the InₓGa₁₋ₓAs (x = 0.25)/InₓGa₁₋ₓSb (x = 0.3125) heterojunction, (001) orientation, at the in-plane lattice constant of InP was studied in ML-HSE06 + spin-orbit coupling (remark: this method failed a lab check), where its conduction band discontinuity ΔE_c (positive if higher in the second layer) equals 0.6 eV.
Within ML-r²SCAN+rVV10 with HSE06 band edges, the titanium diselenide–1L bismuth oxychloride interface (remark: this method failed a lab check) is found to have a barrier height Φ_Bn of 0.8 eV.
The (110) surface of Mg9Al4Zn3SeS3 (P4/mmm) was studied in ML-DFT-r2SCAN, where its WF equals 3.5 eV.
Within ML-r²SCAN+U, the (01-12) ZnTcF₆ surface (R-3) (from the bulk band edges) is found to have a valence band maximum below the vacuum level of 8.8 eV.
La₂₆Sn₂₁Hg₁₄Pt₄ (P4/mmm) was studied in ML-DFT-r2SCAN, where its estimated band-gap energy equals 0.0 eV.
Mg₆ZnAl₂ (P-62m) was studied in ML-DFT-r2SCAN, where its estimated band-gap energy equals 0.0 eV.
Within ML-r²SCAN+rVV10 with HSE06 band edges, monolayer PdS2 on ZrSiSe (remark: this method failed a lab check) is found to have a barrier height Φ_Bn of 0.9 eV.
Within ML-HSE06 + spin-orbit coupling, In0.75Ga0.25As0.8125Sb0.1875/Al0.6875Ga0.3125Sb on In0.8125Al0.1875As(001) (remark: this method failed a lab check) is found to have a conduction band discontinuity ΔE_c (positive if higher in the second layer) of 1.2 eV.
Within ML-r²SCAN with HSE06's shift, amorphous silicon zirconium boron oxynitride (Si₀.₉Zr₀.₀₇B₀.₀₃O₀.₈₇₁N₀.₇₄₂) (remark: a learned potential made the glass; this method failed a lab check) is found to have an estimated optical gap E_opt from Tauc extrapolation of 4.0 eV.
Within ML-r²SCAN+rVV10, strontium tungstate (001) (I4₁/a) on top of hafnium dihydride (101) (I4/mmm) (remark: this method failed a lab check) is found to have an interface separation energy of 1.3 J m-2.
C on N's site in Ge5C3N (P63mc) was studied in ML-DFT-HSE06 (remark: further charges may be stable), where its transition level ε(-1/0) measured from the VBM equals 0.1 eV.
the InₓGa₁₋ₓAs (x = 0.875)/InₓGa₁₋ₓP (x = 0.9375) heterojunction, (001) orientation, at the in-plane lattice constant of InP was studied in ML-HSE06 + spin-orbit coupling (remark: this method failed a lab check), where its conduction band discontinuity ΔE_c (positive if higher in the second layer) equals 0.5 eV.
Within ML-r²SCAN+rVV10 with HSE06 band edges, CuAu(101) bonded to Hf-ended strontium hafnate (101) is found to have a barrier height Φ_Bn of 2.9 eV.
Within ML-r²SCAN+rVV10 with HSE06 band edges, the indium nitride (10-10) (P6₃mc)/SrMg₂Bi₂(0001) (P-3m1) interface is found to have a valence band discontinuity ΔE_v (positive if higher in the film) of -1.5 eV.
Within ML-r²SCAN+rVV10, the (010) GaAg₃Hg₃S₆ surface (P2₁2₁2₁) is found to have a valence band maximum below the vacuum level of 5.9 eV.
Within ML-DFT-HSE06, HfPaO₄ (R-3m) is found to have an estimated band-gap energy of 1.4 eV.